Surrogate-model predictions

Compound; Space group; System; Method; Remark; Result
4H-carborundum; #186; defect pair of substitutional oxygen on the silicon site and substitutional titanium on the silicon site; surrogate HSE; shallow levels aren't counted; transition level below conduction band (0/-1) 0.42 eV
baddeleyite-type hafnium dioxide; -; defect pair of substitutional lutetium on the hafnium site and a potassium interstitial; estimated HSE; -; binding energy (positive if they attract) (Lu_Hf(-1) + K_i(-1) → Lu_Hf–K_i(-2)) 0.05 eV